These calculated values have been blurred a little, so none is exact

Formula & Space group & System & Method & Remark & Result \\
\hline
4H-SiC & P63mc & nearest-neighbor pair of an O interstitial and Cl replacing a C atom & approximate HSE06 & - & binding energy of the complex formed via Cl_C(0) + O_i(0) → Cl_C–O_i(0) 2.75 eV \\
monoclinic ZrO2 & - & Hf substituting for Zr adjacent to the O_i defect & approximate HSE06 & - & (+2/0) level measured from the valence band maximum 1 eV \\
zinc-blende ZnSe & - & vacancy of Zn next to a vacancy of Zn & approximate HSE06 & v_Zn–v_Zn can rearrange into a lower defect & (-3/-4) level measured from the valence band maximum 2.43 eV \\
baddeleyite-type HfO2 & - & complex of a La atom occupying a Hf site and substitutional Sc on the Hf sublattice & approximate HSE06 & the host may rearrange around La_Hf–Sc_Hf(0) & neutral binding energy 1.06 eV \\
wurtzite GaN & P63mc & extra H atom between lattice sites directly beside H at an interstitial site & approximate HSE06 & - & fixed-charge binding energy for H_i(+1) + H_i(+1) → H_i–H_i(+2) -0.25 eV \\
α-quartz SiO2 & - & interstitially diffusing K with charge +1 & approximate r2SCAN & - & migration barrier (along [0 0 1]) 0.35 eV \\
silicon & - & Ge_Si substitutional defect with a single Al atom replacing Si as its nearest neighbour & approximate HSE06 & - & charge-neutral pair binding energy 0.23 eV \\
β-Ga2O3 & - & complex of substitutional C on the O site and Ti occupying one Ga site at nearest-neighbour separation & approximate HSE06 & the host may rearrange around C_O–Ti_Ga(+5); C_O–Ti_Ga(+5) may not be converged & defect-pair binding energy for C_O(+4) + Ti_Ga(+1) → C_O–Ti_Ga(+5) -2.14 eV \\
α-Al2O3 & - & vacancy of Al next to interstitial H & approximate HSE06 & - & 0/-1 charge-state transition energy above the VBM 1.32 eV \\